formula	symmetry	case	method	mean κ_lat at 300 K with no phonon–isotope scattering (r2SCAN phonon BTE) [W m⁻¹ K⁻¹]
trigonal Al2In5N7	P31	temperature: 300	ML-DFT (r2SCAN)	40
orthorhombic Sn8RbCs15I12Cl36	Pmm2	temperature: 300	ML-DFT (r2SCAN)	0.27